These calculated values have been blurred a little, so none is exact.

Method: approximate HSE06 + spin-orbit coupling; property: conduction-band edge of the second layer above that of the first layer; structure: the InGaAs (In fraction 0.3125)/In0.3125Al0.5Ga0.1875As0.375P0.625 heterojunction, coherently strained to (001)-oriented GaAs; value: about 0.3 eV.
Within the approximate HSE06 + spin-orbit coupling approximation, the conduction-band edge of the second layer above that of the first layer for the AlGaN (Al fraction 0.375)/AlGaN (Al fraction 0.5) heterojunction, coherently strained to (0001)-oriented AlN takes the value about 0.18 eV.
Turning to the AlGaN (Al fraction 0.8125)/gallium nitride heterojunction, coherently strained to (0001)-oriented GaN, the approximate HSE06 + spin-orbit coupling conduction-band edge of the second layer above that of the first layer amounts to -1.1 eV.
Within the approximate HSE06 + spin-orbit coupling approximation, the conduction-band edge of the second layer above that of the first layer for Al0.1875Ga0.8125As0.75P0.25/In0.3125Al0.6875As0.6875P0.3125 on GaAs(001) takes the value 0.04 eV.
Applied to InAs0.4375P0.5625/In0.75Al0.25P on InP(001), approximate HSE06 + spin-orbit coupling gives the conduction-band edge of the second layer above that of the first layer as about 0.41 eV.
